Rough figures, taken from calculations and perturbed at random

monoclinic HfO2, one W atom in place of a host Hf atom next to Y at a site normally held by Hf by approximate HSE06 => -1/-2 ionization level above the VBM 5.02 eV